Machine-learning estimates, not calculations

CuS(0001) [P6_3/mmc] with a Sn(110) [I4_1/amd] overlayer by ML-predicted r2SCAN+rVV10 -> interface separation energy 1.1 J/m2
R-3m Bi2Te2Se(0001) on P-3m1 ZrSe2(0001) by ML-predicted r2SCAN+rVV10 -> interface separation energy 0.2 J/m2
NbIr3(100) [Pm-3m] with a Lu(10-10) [P6_3/mmc] overlayer by ML-predicted r2SCAN+rVV10 -> interface separation energy 5.4 J/m2
P6/mmm YSi2(11-20) on Pm-3m TmAu(110) by ML-predicted r2SCAN+rVV10 -> interface separation energy 2 J/m2
ScPt3(100) [Pm-3m] with a TaIrTe4(001) [Pmn2_1] overlayer by ML-predicted r2SCAN+rVV10 -> interface separation energy 1.6 J/m2
CdSnAs2(100) [I-42d] with a Sb2AsS2(20-1) [C2/m] overlayer by ML-predicted r2SCAN+rVV10 -> interface separation energy 0.2 J/m2
Pnma TiB(001) on Cmcm SnSe(010) by ML-predicted r2SCAN+rVV10 (remark: this method failed a lab check: work of separation) -> interface separation energy 2.3 J/m2
Y(0001)/Zr-terminated Zr2SnC(0001) interface by ML-predicted r2SCAN+rVV10 (remark: this method has passed no lab check, and failed one on pairs that react) -> work of interfacial separation per unit area 2.7 J/m2
ZnSnF6(01-12) [R-3] with an IrO2(100) [P4_2/mnm] overlayer by ML-predicted r2SCAN+rVV10 (remark: this method failed a lab check: work of separation) -> interface separation energy 1.3 J/m2
PdHg(101) [P4/mmm] with a NbAs(001) [I4_1md] overlayer by ML-predicted r2SCAN+rVV10 -> interface separation energy 3.1 J/m2
Pd(100) [Fm-3m] with a TiIr3(111) [Pm-3m] overlayer by ML-predicted r2SCAN+rVV10 -> interface separation energy 4.4 J/m2
Ba3Nb2O8(0001) [R-3m] with a Ge2ON2(010) [Cmc2_1] overlayer by ML-predicted r2SCAN+rVV10 -> interface separation energy 1.3 J/m2
PdS2(001) [Pbca] with a MgAu(111) [Pm-3m] overlayer by ML-predicted r2SCAN+rVV10 (remark: this method failed a lab check: work of separation) -> interface separation energy 0.9 J/m2
CuPd(110)/LaGaO3(120) interface by ML-predicted r2SCAN+rVV10 (remark: this method failed a lab check: a work of adhesion's change between two substrates) -> work of interfacial separation per unit area 1.4 J/m2
Mo2N(101) [I4_1/amd] with a Ta2B(211) [I4/mcm] overlayer by ML-predicted r2SCAN+rVV10 -> interface separation energy 5.4 J/m2
Pm-3m HoMg(100) on P4/nmm LaOBr(001) by ML-predicted r2SCAN+rVV10 (remark: this method failed a lab check: work of separation) -> interface separation energy 0.6 J/m2